ML-r2SCAN gives a neutral Zr vacancy in BaSrZr2SeS5 (space group P21/m) (Zr-rich) an E_f of 7.08 eV. an ML model of a learned potential gives amorphous Si-Al-O-N (cation ratio Si:Al = 69:31, N/(N+O) = 0.11) a volumetric mass density of 2.47 g/cm^3. ML-r2SCAN predicts that ZrTi4Co (space group C2/m) has a modulus of rigidity (G) of 55 GPa. ML-r2SCAN+rVV10 with HSE06 band edges gives monolayer GaS on Bi(0001) (remark: this method failed a lab check) a ΦBn of 0.48 eV. ML-r2SCAN gives SrHf(PO₄)₂ (space group C2/c) an electron effective mass m* of 2.8 m_0. ML-r2SCAN predicts that CuZnScO₃ (space group P1) has a mh of 4.0 m_0. ML-HSE06 predicts that Ba₂GdCl₇ (space group P2₁/c) has an estimated energy band gap of 5.88 eV. ML-r2SCAN gives AgGa₅S₈ (space group P4̄2m) a bulk modulus B of 44.2 GPa. ML-r2SCAN+U predicts that the (001) surface plane of Sr₃Cr₄Sb₂P₆O₂₇ (space group P1̄) (from the bulk band edges) has an IP of 5.34 eV. ML-r2SCAN with HSE06's shift predicts that amorphous Ga–Sb–Se (17 at.% Ga, 23 at.% Sb and 60 at.% Se) (remark: a learned potential made the glass; this method failed a lab check) has an estimated optical band gap Eg from the Tauc plot of 1.47 eV. ML-HSE06+SOC gives AlN/In0.1875Al0.5Ga0.3125N on Al0.25Ga0.75N(0001) (remark: this method failed a lab check) an electron barrier from the first layer into the second layer of -1.40 eV. ML-HSE06 gives YAl₃(BO₃)₄ (YAB) (space group R32) an electronic dielectric constant of 2.99.